Task: estimate the ML-r2SCAN result for GeRe2F12 (Pnnm, orthorhombic).
Answer: stiffness matrix element C66 15.8 GPa